Estimated by a model fitted to DFT

A complex of hafnium substituting for gallium and selenium at a nitrogen site in hexagonal GaN was studied in surrogate HSE06, where its pair binding energy at total charge +2 equals -0.72 eV. The O_N substitutional defect and substitutional Ti on the B site on neighbouring sites in h-BN was studied in ML-HSE06, where its association energy for O_N(+1) + Ti_B(-1) → O_N–Ti_B(0) equals 2.91 eV. Within ML-predicted HSE06, a complex of nitrogen in place of one oxygen atom and an extra, interstitial iron atom in ZrSiO4 (space group I41/amd) is found to have a binding energy (positive if they attract) (between neutral defects) of 2.76 eV. A nearest-neighbor pair of interstitial Mn and Si at a Zn site in wurtzite ZnO was studied in ML-predicted HSE06, where its binding energy (attraction positive) for Si_Zn(+2) + Mn_i(0) → Si_Zn–Mn_i(+2) equals 0.13 eV. Within estimated HSE06, the Al_C-F_i complex in diamond is found to have a binding energy (positive if they attract) (Al_C(+1) + F_i(-1) → Al_C–F_i(0)) of 2.94 eV. Sc occupying one Zr site in the first coordination shell of the Be_i defect in m-ZrO2 was studied in surrogate HSE06, where its fixed-charge binding energy for Sc_Zr(-1) + Be_i(0) → Sc_Zr–Be_i(-1) equals 0.21 eV. Within surrogate HSE06, the first-neighbour pair formed by one N atom in place of a host O atom and In occupying one Hf site in polar orthorhombic HfO2 is found to have a fixed-charge binding energy (q = +4) of 1.58 eV. Within estimated HSE06, the first-neighbour pair formed by the Ag_La substitutional defect and Ba at a site normally held by La in rhombohedral LaAlO3 is found to have a reaction energy gain for Ag_La(0) + Ba_La(0) → Ag_La–Ba_La(0) of 0.73 eV. The nearest-neighbour configuration of Re on the Al sublattice and one Cu atom in an interstitial position in α-Al2O3 was studied in ML-predicted HSE06, where its binding energy associated with Re_Al(+3) + Cu_i(+2) → Re_Al–Cu_i(+5) equals -1.83 eV. A Ba atom occupying a Ga site paired with In on the Ga site in beta-Ga2O3 (space group C2/m) was studied in surrogate HSE06, where its neutral complex dissociation energy equals 0.06 eV. The C_O-Zn_Hf complex in Hf0.5Zr0.5O2 in hafnia's polar orthorhombic form, with Hf and Zr in alternate (001) planes was studied in ML-HSE06, where its binding energy associated with C_O(+4) + Zn_Hf(-2) → C_O–Zn_Hf(+2) equals 3.5 eV. Within surrogate HSE06, Ca on In's site next to a vacancy of In in bixbyite In2O3 is found to have a binding energy of the +2 complex of 1.39 eV. A complex of C at an O site and S substituting for O in rutile SnO2 (space group P42/mnm) was studied in surrogate HSE06, where its binding energy (positive if they attract) (C_O(+4) + S_O(0) → C_O–S_O(+4)) equals 0.76 eV. Within ML-HSE06, substitutional Na on the Ge site and substitutional As on the O site on neighbouring sites in quartz-type GeO2 is found to have a binding energy of the pair in charge state -2 of 3.06 eV. Substitutional hafnium on the silicon sublattice next to a Cr_i interstitial in α-quartz SiO2 was studied in estimated HSE06, where its neutral-state association energy equals 0.61 eV. Lu on Ga's site next to interstitial vanadium (V, which isn't a vacancy) in InGaZnO4 (space group P2/m) (an ordered alloy) was studied in surrogate HSE06, where its binding energy (positive if they attract) (Lu_Ga(0) + vanadium_i(0) → Lu_Ga–vanadium_i(0)) equals 0.3 eV.